Predictions of a model fitted to DFT for real and hypothetical materials (not calculations).

ordered MgS₀.₅Se₀.₅ in R3m, silver substituting for magnesium (Ag_Mg); an ML model of the study of a defect (r2SCAN+rVV10, against HSE06's band edges, with one trapped carrier's self-interaction removed) (remark: further charges may be stable); ΔE_f of the defect at midgap under optimal growth conditions for its formation: 0.6 eV
tetraarsenic tetrasulfide (As₄S₄) in P2₁/c, nitrogen substituting for sulfur (N_S); an ML model of the study of a defect (r2SCAN+rVV10, against HSE06's band edges) (remark: further charges may be stable); ΔE_f of the defect at midgap under optimal growth conditions for its formation: 2.5 eV
ordered Cd₀.₅Zn₀.₅Te in I4̄2d, nitrogen substituting for tellurium (N_Te); an ML model of the study of a defect (r2SCAN+rVV10, against HSE06's band edges) (remark: further charges may be stable); ΔE_f of the defect at midgap under optimal growth conditions for its formation: 2.1 eV
Ca3Ga4HgTe3S4 in Pmm2, Bi on Ca's site; an ML model of the study of a defect (r2SCAN, against HSE06's band edges) (remark: further charges may be stable); ΔE_f of the defect at midgap under optimal growth conditions for its formation: 0.8 eV